Surrogate-model predictions

Crystal  Theory  Remark  Interface separation energy [J/m2]
P63/mmc PtSn(10-11)/Pm-3m SrZrO3(100) stack  ML-r²SCAN+rVV10  this method failed a lab check: work of separation  1.34